# Estimates from a network trained on simulations for real and hypothetical materials (not calculations)

According to ML-r²SCAN+rVV10, monoclinic Rb4CuAuP2 (#12) has a magnetisation of 0.01 T.
According to ML-DFT (r2SCAN), tetragonal Mg2Ni7P4Pd7 (#123) has a magnetisation of 0.03 T.